Estimated by a model fitted to DFT

{"compound": "monoclinic HfO2", "space_group": "P21/c", "system": "As on Hf's site next to La on Hf's site", "method": "ML-HSE06", "Eb (energy released on pairing) for Fermi level at the host's own trapped hole's level [eV]": 0.58}
{"compound": "4H-SiC", "space_group": "P63mc", "system": "O on C's site next to W on C's site", "method": "ML-HSE06", "Eb (energy released on pairing) for O_C^0 + W_C^0 ⇌ (O_C-W_C)^0 [eV]": 1.27}